Rough figures, taken from calculations and perturbed at random

Calculations on a complex of a zirconium atom occupying a hafnium site and a hydrogen interstitial in polar orthorhombic HfO2 with approximate HSE06 yield a (+1/-1) level measured from the valence band maximum of 4.18 eV.